## tetragonal NbRh2Cu (P4/mmm)
ML-DFT (r2SCAN) results
12 component of the elastic stiffness tensor in Voigt notation: 193 GPa